{"formula": "Ta dissolved in Au at 550 K", "xc": "ML-DFT-r2SCAN", "free energy change per solute atom on segregation from the bulk to grain boundaries [eV]": -0.16}
{"formula": "Hf5Ir6Zn", "sg": "Immm", "case": "(001)-oriented surface", "xc": "ML-DFT-r2SCAN", "specific surface energy [J/m^2]": 2.04}
{"formula": "Mo7Nb8PbC16", "sg": "P-1", "case": "(031) surface", "xc": "ML-DFT-r2SCAN", "E_vac − E_F [eV]": 3.84}
{"formula": "cobalt (0001)/niobium monoboride (010) (CrB structure)", "xc": "ML-r2SCAN+rVV10", "remark": "this method failed a lab check", "work of interfacial separation per unit area [J/m^2]": 4.45}
{"formula": "I4/mmm In(101) on Pnma TlF3(010)", "xc": "ML-r2SCAN+rVV10 with HSE06 band edges", "remark": "this method failed a lab check", "Schottky barrier height for electrons [eV]": -0.70}
{"formula": "Hf2WC3", "sg": "Pmc21", "xc": "ML-DFT-r2SCAN", "plasma frequency [eV]": 2.49}
{"formula": "Rb3BAsP", "sg": "Cc", "case": "O on As's site", "xc": "an ML model of the study of a defect (r2SCAN+rVV10, against HSE06's band edges)", "remark": "further charges may be stable", "defect formation enthalpy at mid-gap E_F under the growth conditions most favourable to the defect [eV]": 0.94}
{"formula": "C14H14N4O6", "sg": "P-1", "case": "missing nitrogen atom (VN), optimal growth conditions for forming the defect", "xc": "ML-r2SCAN with HSE06 band edges", "remark": "further charges may be stable", "ΔH_f (E_F = E_VBM + E_g/2) [eV]": 1.44}
{"formula": "CsSnCl3", "sg": "Pm-3m", "xc": "ML-r2SCAN+rVV10", "remark": "without LO-TO splitting", "highest Γ-point phonon frequency [cm-1]": 157}
{"formula": "La6Mg23C", "sg": "Cmmm", "case": "(100) surface", "xc": "ML-BEEF-vdW, on RPBE's structures", "E_ads of OH (BEEF-vdW) [eV]": -2.04}
{"formula": "amorphous zirconia with a largely disordered Al3Cu overlayer", "xc": "ML-DFT-r2SCAN", "remark": "a learned potential made the glass; this method failed a lab check", "effective workfunction Φ_eff [eV]": 3.59}
{"formula": "BaSr3Ag4As4", "sg": "P21", "case": "(100) surface", "xc": "ML-DFT-r2SCAN", "valence band maximum below the vacuum level [eV]": 2.93}